Estimates, from a fitted model

# ML-estimated lattice constant a [Å]; ML-estimated thermal conductivity [W m⁻¹ K⁻¹]; ML-estimated shear modulus [GPa]; ML-estimated bulk modulus [GPa]
rhombohedral C6 Cu12 Pr1 [R-3m] 8.11 11.2 47 120
tetragonal Ca4 F6 O1 [P4_2/nmc] 6.61 3.86 44 90
tetragonal H1 Ho1 O2 [I4_1/amd] 5.073 3.76 54 110
tetragonal In1 Lu2 Ni2 [P4/mbm] 7.21 25.5 41 90
hexagonal Co4 In1 Zr1 [P6/mmm] 5.710 14.1 67 160
trigonal Ba3Ta2Zn0.5Cd0.5O9 [P-3m1] 5.788 2.05 67 140
cubic In0.904Fe0.0092Pd0.9068Au0.18 [Pm-3m] 4.790 30.6 37 120
cubic Fe2 K2 O12 Se3 [P2_13] 7.11 2.48 23 42
Cs2OsI2Cl4 [I4/mmm] 9.25 0.60 5.6 12
ZrMoP [P-62m] 7.33 13.6 120 190
trigonal Ca2 Eu1 Ge2 [P-3m1] 5.325 2.25 28 41
hexagonal Hg1 N2 W1 [P6_3/mmc] 3.208 14.6 56 120
tetragonal La1 O1 Os1 Tm1 [P4/nmm] 4.912 4.75 45 110
hexagonal Sc0.94Nb0.06Fe2 [P6_3/mmc] 5.717 14.3 58 130
cubic Zn0.99Cd0.01S [F-43m] 5.464 14.1 33 77
hexagonal W0.85Mo0.15B2 [P6_3/mmc] 2.987 44.4 220 330
cubic Co0.85Ni0.15S0.89 [Fm-3m] 8.65 6.0 55 110
rhombohedral Mg2 O6 Sc1 Ta1 [R3] 5.279 5.2 90 170
cubic Cs2MoO0.5Cl5.5 [Fm-3m] 10.75 0.57 6.7 13
rhombohedral Na1 Se2 Tb1 [R-3m] 4.128 2.61 26 41
cubic As1 K1 O6 W1 [Fd-3m] 10.11 2.51 40 69
CaCoAs2 [P4/nmm] 4.002 9.3 40 74
YV2Li3O8 [P-3m1] 6.51 3.14 39 73
trigonal Cr2 Na2 O7 Sb2 [P-3m1] 6.73 2.07 36 64
tetragonal As4 Co1 Hg1 O4 Se4 [I-4] 9.65 0.91 15 29
tetragonal Ge1 O5 Pr2 Sr1 [P4/mbm] 7.31 1.65 54 110
tetragonal Ge1 K8 Tl10 [P4/nnc] 10.63 0.52 7.2 17
hexagonal H1 La1 Zn1 [P6_3/mmc] 4.307 16.3 32 56
tetragonal Cl2 Na4 O1 [I4/mmm] 4.391 2.21 18 30
cubic Co2.09MnGa0.91 [Fm-3m] 5.916 19.1 90 180
tetragonal Ge1 Pt5 Rh1 [P4/mmm] 3.926 12.7 71 250
tetragonal Ni4 Ti1 [I4/m] 6.188 27.3 80 190